Neural-network predictions for materials that may not exist.

ML-r2SCAN+D4 gives Bi₆I₃Br₂ClO₆ in No. 2 a Young's modulus of 38.4 GPa.

ML-r2SCAN+rVV10 predicts that CuPt₂Ba₂ in No. 71 has a Young's modulus of 64 GPa.

ML-DFT-r2SCAN gives Ni₈CrTi₃Zr₇C₁₇ in No. 123 a Young's modulus of 357 GPa.

ML-DFT-r2SCAN predicts that Ti3IrAl in C2/m has a Young's modulus of 185 GPa.

ML-DFT-r2SCAN predicts that DyMg2Zr4MnRu2 in P2/c has a Young's modulus of 102 GPa.

ML-DFT-r2SCAN predicts that YScIr4 in Immm has a Young's modulus of 222 GPa.

ML-DFT-r2SCAN predicts that Ga₃Li₈C₁₈ in No. 156 has a Young's modulus of 186 GPa.

ML-DFT-r2SCAN gives GaSnMg₆Ba₂ in No. 166 a Young's modulus of 55 GPa.